Estimates for ideal, clean interfaces

* Cmce Ga(001) on P6/mmm LaZn5(11-21): surrogate r2SCAN+rVV10 work of separation 1.93 J m-2
* D0a TaNi3(010)/orthorhombic Ba5Sb4(201) interface: surrogate r2SCAN+rVV10 (remark: this method failed a lab check: work of separation) work of separation 2.38 J m-2